Estimates for ideal, clean interfaces

Calculations on hexagonal Mg (0001)/tetragonal AlGaAs$_2$ (100) [zincblende (110)] with ML-predicted r²SCAN+rVV10 (remark: this method failed a lab check: work of separation) yield a work of separation of 1.07 J/m².

Calculations on cubic Ra (110)/cubic IrAs$_3$ (110) with ML-predicted r²SCAN+rVV10 (remark: this method failed a lab check: work of separation) yield a work of separation of 2 J/m².

Calculations on cubic SrF$_2$ (110)/orthorhombic HfGeTe$_4$ (010) with ML-predicted r²SCAN+rVV10 yield a work of separation of 0.21 J/m².

With ML-predicted r²SCAN+rVV10, we obtain for hexagonal MnSb (10$\bar{1}$0)/cubic Pt (100) a work of separation of 3.39 J/m².

With ML-predicted r²SCAN+rVV10, we obtain for Fm-3m InTe(100) on P-3m1 PtS2(0001) (remark: this method failed a lab check: work of separation) a work of separation of 0.39 J/m².

Calculations on hexagonal Ti$_2$AlN (0001)/orthorhombic V$_3$B$_4$ (001) with ML-predicted r²SCAN+rVV10 yield a work of separation of 4.78 J/m².

With ML-predicted r²SCAN+rVV10, we obtain for cubic LaMg$_2$ (111)/cubic SrHg (111) a work of separation of 1.55 J/m².

With ML-predicted r²SCAN+rVV10, we obtain for Si-terminated X1 oxyorthosilicate-type La$_2$SiO$_5$ (010) with a Mo (110) overlayer (remark: this method failed a lab check: a work of adhesion's change between two substrates) a work of separation of 1.35 J/m².

With ML-predicted r²SCAN+rVV10, we obtain for cubic Cu$_3$TaSe$_4$ (100)/rhombohedral Ba$_2$NF (10$\bar{1}$4) a work of separation of 1.3 J/m².

Calculations on orthorhombic Pd$_3$S (001)/cubic TiIr$_3$ (110) with ML-predicted r²SCAN+rVV10 yield a work of separation of 3.74 J/m².

With ML-predicted r²SCAN+rVV10, we obtain for Pm-3m LaCd(110) on F-43m SiGe(110) (remark: this method failed a lab check: work of separation) a work of separation of 2.47 J/m².

With ML-predicted r²SCAN+rVV10, we obtain for P-6m2 MoP(10-10) on Fm-3m Al(110) a work of separation of 2.06 J/m².

With ML-predicted r²SCAN+rVV10, we obtain for I4/mcm Hf2Ge(211) on I4/mmm Ca4Sb2O(001) (remark: this method failed a lab check: work of separation) a work of separation of 1.28 J/m².

With ML-predicted r²SCAN+rVV10, we obtain for hexagonal MnAs (10$\bar{1}$0)/cubic SrO (100) (remark: this method failed a lab check: work of separation) a work of separation of 0.63 J/m².

Calculations on trigonal Ge$_2$Sb$_2$Te$_5$ (0001)/monoclinic Ga$_4$GeO$_8$ (20$\bar{1}$) with ML-predicted r²SCAN+rVV10 yield a work of separation of 0.29 J/m².

Calculations on the cubic Rb₂PtCl₆(111)/fluorite CaF₂(111) interface with ML-predicted r²SCAN+rVV10 yield a work of separation of 0.3 J/m².

With ML-predicted r²SCAN+rVV10, we obtain for Sr-terminated orthorhombic perovskite-type SrHfO$_3$ (010) with a Ce (001) overlayer (remark: this method failed a lab check: a work of adhesion's change between two substrates) a work of separation of 1.28 J/m².

Calculations on tetragonal NbP (001)/tetragonal Pd$_4$S (100) with ML-predicted r²SCAN+rVV10 yield a work of separation of 4.26 J/m².

With ML-predicted r²SCAN+rVV10, we obtain for rhombohedral Ni$_3$C (10$\bar{1}$4)/cubic SrTe (100) (remark: this method failed a lab check: work of separation) a work of separation of 1.6 J/m².

With ML-predicted r²SCAN+rVV10, we obtain for orthorhombic TaB (111)/orthorhombic BaPd (010) a work of separation of 1.51 J/m².

Calculations on Pm-3m YPt3(100) on Fm-3m Li3Sb(100) with ML-predicted r²SCAN+rVV10 (remark: this method failed a lab check: work of separation) yield a work of separation of 2.76 J/m².

With ML-predicted r²SCAN+rVV10, we obtain for tetragonal Mo$_2$B (101)/hexagonal Ti (10$\bar{1}$0) a work of separation of 5.27 J/m².

With ML-predicted r²SCAN+rVV10, we obtain for rhombohedral Ni$_3$S$_2$ (01$\bar{1}$2)/rhombohedral Pd$_{20}$Te$_7$ (01$\bar{1}$2) a work of separation of 2.1 J/m².

Calculations on P63/mmc Mg(0001) on I-42m Cu2CdGeSe4(103) with ML-predicted r²SCAN+rVV10 (remark: this method failed a lab check: work of separation) yield a work of separation of 0.98 J/m².

Calculations on cubic Nb$_3$Ge (110)/cubic NiSi$_2$ (110) with ML-predicted r²SCAN+rVV10 yield a work of separation of 4.01 J/m².

With ML-predicted r²SCAN+rVV10, we obtain for cubic TiC (100)/orthorhombic NdRhO$_3$ (011) (remark: this method failed a lab check: work of separation) a work of separation of 2.47 J/m².

Calculations on orthorhombic Ta$_3$S$_2$ (010)/tetragonal IrO$_2$ (101) with ML-predicted r²SCAN+rVV10 yield a work of separation of 0.54 J/m².

Calculations on monoclinic TaSb$_2$ (001)/rhombohedral Y$_2$C (0001) with ML-predicted r²SCAN+rVV10 yield a work of separation of 2.26 J/m².

Calculations on Pm-3n V3Sn(110) on P4/mmm FePd(001) with ML-predicted r²SCAN+rVV10 yield a work of separation of 6.21 J/m².

Calculations on Pm-3m RuAl(110) on R-3 MgPdF6(0001) with ML-predicted r²SCAN+rVV10 (remark: this method failed a lab check: work of separation) yield a work of separation of 3.58 J/m².

Calculations on P63/mmc Zr(10-10) on Cmcm MgTi2O5(110) with ML-predicted r²SCAN+rVV10 (remark: this method failed a lab check: work of separation) yield a work of separation of 2.82 J/m².

Calculations on orthorhombic perovskite-type LaInO$_3$ (100) with a Zr (0001) overlayer with ML-predicted r²SCAN+rVV10 (remark: this method failed a lab check: a work of adhesion's change between two substrates) yield a work of separation of 3.48 J/m².